ML-r²SCAN gives HfRu/SiGe(001) an interfacial energy of 1.05 J/m2.
ML-r²SCAN predicts that C49-TiSi2/AlN(0001) has an interfacial energy of 2.02 J/m2.
ML-r²SCAN gives NbN on 6H-SiC(0001) an interfacial energy of -0.13 J/m2.
ML-r²SCAN predicts that ScNi2/c-BN(110) has an interfacial energy of 3.14 J/m2.
ML-r²SCAN predicts that LaTe on InGaP2(110) has an interfacial energy of 0.16 J/m2.
ML-r²SCAN gives RhSi on CdSe(0001) an interfacial energy of 1.37 J/m2.
ML-r²SCAN gives NbRh/Si(001), with interfacial In an interfacial energy of 0.01 J/m2.
ML-r²SCAN predicts that Cu3Se2/AlGaSb2(001) has an interfacial energy of 0.02 J/m2.
ML-r²SCAN predicts that Gd3Si5/N-terminated diamond(111) has an interfacial energy of 3.34 J/m2.
ML-r²SCAN predicts that NbPd3/N-terminated diamond(001) has an interfacial energy of 3.48 J/m2.
ML-r²SCAN predicts that Sc2Pt/CdSe(10-10) has an interfacial energy of -0.98 J/m2.
ML-r²SCAN gives Zr2Rh/AlSb(110) an interfacial energy of 0.12 J/m2.
ML-r²SCAN gives V2AlC on GaN(10-10) an interfacial energy of 0.81 J/m2.
ML-r²SCAN predicts that PtSn2/CdTe(001) has an interfacial energy of 0.64 J/m2.
ML-r²SCAN predicts that HfRh/InGaAs2(001) has an interfacial energy of 0.41 J/m2.
ML-r²SCAN gives IrO2/InAlAs2(110) an interfacial energy of -4.03 J/m2.